Surrogate-model predictions

Q: What does ML-predicted HSE06 give for the +1 state of the Al_C–V_C complex in C (Fd-3m) (diamond-cubic)?
A: The migration barrier is 8.81 eV.

Task: estimate the surrogate HSE06 result for I_O bound to a nearest-neighbour O vacancy in the +1 charge state in MgO (Fm-3m) (rock-salt).
Answer: migration enthalpy 4.73 eV